Estimates, from a fitted model

# ML-estimated Debye θ [K]
O0.97Ag0.03 (P63/mmc), 210
TaSiGe (Ima2), 460
YbHg2Si2, 200
Si2Sn9 (Pnma), 230
BaO3, 290
La3Pt0.08B2Ni1.92N2.9, 320
Zr2Ge3Pt, 360
Ta4Zn, 270